ML-r2SCAN+rVV10 predicts that the neutral point defect v_Te in NaSbTe₂ in R3̄m (in the tellurium-rich limit) has a defect formation energy of 1.97 eV.